Output of a DFT surrogate for materials that may not exist (not first-principles results).

[ML-r²SCAN+rVV10 shifted to the HSE06 gap] C36N44 [P-1]: ideal solar cell efficiency η (thickness L = 0.5 μm, direct absorption) = 17.6 %
[ML-r²SCAN+rVV10 shifted to the HSE06 gap] RbAgLaCl5 [C2/c]: ideal solar cell efficiency η (thickness L = 0.5 μm, direct absorption) = 0.0 %
[ML-r²SCAN shifted to the HSE06 gap] Ba5Ra5Ta4O20 [R3m]: ideal solar cell efficiency η (thickness L = 0.5 μm, direct absorption) = 0.0 %
[ML-r²SCAN+rVV10 shifted to the HSE06 gap] Rb8Li8U3PaTe16 [P-1]: ideal solar cell efficiency η (thickness L = 0.5 μm, direct absorption) = 22.5 %
[ML-r²SCAN shifted to the HSE06 gap] SrSe2O5 [P-1]: ideal solar cell efficiency η (thickness L = 0.5 μm, direct absorption) = 0.0 %
[ML-r²SCAN shifted to the HSE06 gap] Sr3La2Si2GeO12 [P1]: ideal solar cell efficiency η (thickness L = 0.5 μm, direct absorption) = 0.0 %
[ML-r²SCAN shifted to the HSE06 gap] ZrMoO5 [C2/c]: ideal solar cell efficiency η (thickness L = 0.5 μm, direct absorption) = 0.3 %
[ML-r²SCAN+rVV10 shifted to the HSE06 gap] ordered In0.2Ga0.8Sb [P2_1/c]: ideal solar cell efficiency η (thickness L = 0.5 μm, direct absorption) = 16.8 %
[ML-r²SCAN shifted to the HSE06 gap + SOC] K2CaI3Cl [Immm]: ideal solar cell efficiency η (thickness L = 0.5 μm, direct absorption) = 0.0 %
[ML-r²SCAN shifted to the HSE06 gap] RbNa2PdF6 [P31m]: ideal solar cell efficiency η (thickness L = 0.5 μm, direct absorption) = 1.3 %
[ML-r²SCAN shifted to the HSE06 gap] Ca15PoS14 [Immm]: ideal solar cell efficiency η (thickness L = 0.5 μm, direct absorption) = 2.8 %
[ML-r²SCAN+rVV10 shifted to the HSE06 gap] C4H12Br2NiO6S2 [P2_1/c]: ideal solar cell efficiency η (thickness L = 0.5 μm, direct absorption) = 0.0 %
[ML-r²SCAN+rVV10 shifted to the HSE06 gap] Mg8Al8Ag2Te15S6 [P-3m1]: ideal solar cell efficiency η (thickness L = 0.5 μm, direct absorption) = 8.6 %
[ML-r²SCAN shifted to the HSE06 gap] Ba4Sr8S3O18 [Amm2]: ideal solar cell efficiency η (thickness L = 0.5 μm, direct absorption) = 0.1 %
[ML-r²SCAN+rVV10 shifted to the HSE06 gap] Tb7MnI12 [R-3]: ideal solar cell efficiency η (thickness L = 0.5 μm, direct absorption) = 15.2 %
[ML-r²SCAN+rVV10 shifted to the HSE06 gap] C14H15CoNO2 [P2_1]: ideal solar cell efficiency η (thickness L = 0.5 μm, direct absorption) = 1.0 %
[ML-r²SCAN+U+rVV10 shifted to the HSE06 gap] Cu2Ge(BO3)2 [I-4m2]: ideal solar cell efficiency η (thickness L = 0.5 μm, direct absorption) = 4.6 %
[ML-r²SCAN shifted to the HSE06 gap + SOC] SrMgSbH [P4/nmm]: ideal solar cell efficiency η (thickness L = 0.5 μm, direct absorption) = 10.9 %
[ML-r²SCAN shifted to the HSE06 gap] La6FeZr2S14 [P3]: ideal solar cell efficiency η (thickness L = 0.5 μm, direct absorption) = 6.0 %
[ML-r²SCAN+rVV10 shifted to the HSE06 gap] Sr2LaGaO4 [P2/m]: ideal solar cell efficiency η (thickness L = 0.5 μm, direct absorption) = 4.3 %
[ML-r²SCAN+rVV10 shifted to the HSE06 gap] TaNbAtBrO4 [P-1]: ideal solar cell efficiency η (thickness L = 0.5 μm, direct absorption) = 17.7 %
[ML-r²SCAN+U+rVV10 shifted to the HSE06 gap] Cs2VBr6 [Immm]: ideal solar cell efficiency η (thickness L = 0.5 μm, direct absorption) = 25.0 %
[ML-r²SCAN+rVV10 shifted to the HSE06 gap] C15H14F2Cl2Cr [P-1]: ideal solar cell efficiency η (thickness L = 0.5 μm, direct absorption) = 0.4 %
[ML-r²SCAN shifted to the HSE06 gap] Bi4ZnO9 [P2/c]: ideal solar cell efficiency η (thickness L = 0.5 μm, direct absorption) = 12.4 %
[ML-r²SCAN shifted to the HSE06 gap] CaPt(PO4)2 [C2/c]: ideal solar cell efficiency η (thickness L = 0.5 μm, direct absorption) = 0.3 %
[ML-r²SCAN shifted to the HSE06 gap] Sr2TbCu2GaO7 [Ima2]: ideal solar cell efficiency η (thickness L = 0.5 μm, direct absorption) = 1.9 %
[ML-r²SCAN+U shifted to the HSE06 gap] Ba6HfSn3Ru2O18 [R32]: ideal solar cell efficiency η (thickness L = 0.5 μm, direct absorption) = 16.9 %
[ML-r²SCAN shifted to the HSE06 gap] Ba3Hf2PuO9 [P-3m1]: ideal solar cell efficiency η (thickness L = 0.5 μm, direct absorption) = 0.3 %
[ML-r²SCAN+rVV10 shifted to the HSE06 gap] KCaYBr6 [P-31c]: ideal solar cell efficiency η (thickness L = 0.5 μm, direct absorption) = 0.0 %
[ML-r²SCAN+rVV10 shifted to the HSE06 gap] Cs2MgGeS4 [Fddd]: ideal solar cell efficiency η (thickness L = 0.5 μm, direct absorption) = 0.0 %
[ML-r²SCAN+rVV10 shifted to the HSE06 gap] Al2CAt2 [P-3m1]: ideal solar cell efficiency η (thickness L = 0.5 μm, direct absorption) = 10.2 %
[ML-r²SCAN shifted to the HSE06 gap + SOC] KNa2I3 [Immm]: ideal solar cell efficiency η (thickness L = 0.5 μm, direct absorption) = 0.0 %